Compound  Symmetry  System  Theory  Barrier height for migration [eV]
Mg4OF6  P63mc  Mg migration by the vacancy mechanism, charge: 2, path: the easiest  ML-HSE06 on a learned potential's paths  0.93
strontium titanate  Pnma, No. 62  Va_Sr migration, ion charge: 2, path: the easiest  ML-HSE06 on a learned potential's paths  3.55
HfGe  Cmcm, No. 63  Va_Ge migration, path: the easiest  ML-r2SCAN on a learned potential's paths  0.56
Na3Cu2O4  P2_1/c, No. 14  Va_Cu migration, ion charge: 2, path: the easiest  ML-HSE06 on a learned potential's paths  1.43
Mg4GeS5  I4  Mg migration by the vacancy mechanism, charge: 2, path: the easiest  ML-HSE06 on a learned potential's paths  1.01
ZnCd7Te8  F-43m, No. 216  Va_Cd migration, ion charge: 2, path: the easiest  ML-r2SCAN+rVV10 on a learned potential's paths  1.02
NbNiIr  P6_3/mmc, No. 194  Ir_i diffusion, path: the easiest  ML-r2SCAN on a learned potential's paths  0.91
Ta2WRh9  P4/mmm, No. 123  Ta_i diffusion, path: the easiest  ML-r2SCAN on a learned potential's paths  1.57
Sr3Fe(CN)3  P6_3/m, No. 176  Sr_i diffusion, ion charge: 2, path: the easiest  ML-r2SCAN on a learned potential's paths  0.89
Sn6S  P-31c, No. 163  Va_S migration, path: the easiest  ML-r2SCAN on a learned potential's paths  1.62
Rb2Cu2Si8O19  P2_1/m, No. 11  Va_O migration, ion charge: -2, path: the easiest  ML-r2SCAN on a learned potential's paths  1.12
distrontium germanide  Fm-3m, No. 225  Va_Sr migration, ion charge: 2, path: the easiest  ML-r2SCAN on a learned potential's paths  0.50
NH4Te2·NH3  P1, No. 1  Va_N migration, path: the easiest  ML-r2SCAN on a learned potential's paths  0.89
PrCo4Si  P6/mmm, No. 191  Va_Co migration, path: the easiest  ML-r2SCAN on a learned potential's paths  1.20
cobalt monoboride  P2/m, No. 10  Va_B migration, path: the easiest  ML-r2SCAN on a learned potential's paths  0.92
CdMg4Se5  I-4m2, No. 119  Se_i diffusion, path: the easiest  ML-r2SCAN on a learned potential's paths  0.38
MgAl2SbAsSe4  R3m, No. 160  Va_Sb migration, ion charge: 2, path: the easiest  ML-r2SCAN+rVV10 on a learned potential's paths  1.16
Cu2HgGeTeS3  Cm, No. 8  Va_S migration, ion charge: -2, path: the easiest  ML-r2SCAN+rVV10 on a learned potential's paths  0.85
Ti22W2S3O12  P-31c, No. 163  Va_S migration, path: the easiest  ML-r2SCAN on a learned potential's paths  3.07
chalcopyrite silver aluminum telluride  -  Va_Ag migration, ion charge: 1, path: the easiest  ML-HSE06 on a learned potential's paths  0.51
RhPtBeZn  F-43m, No. 216  Va_Rh migration, path: the easiest  ML-r2SCAN on a learned potential's paths  2.44
Cu2MgGeTe4  I-42m, No. 121  Cu_i diffusion, ion charge: 1, path: the easiest  ML-HSE06 on a learned potential's paths  0.25
SiO(SO3)  I-4, No. 82  Va_O migration, ion charge: -2, path: the easiest  ML-HSE06 on a learned potential's paths  0.72
ZrSe3  P21/m  Zr migration by the vacancy mechanism, charge: 2, path: the easiest  ML-r2SCAN on a learned potential's paths  1.72